According to ML-HSE06 hybrid DFT, Hg4GeS6 (#9) has a predicted energy band gap of 1.24 eV.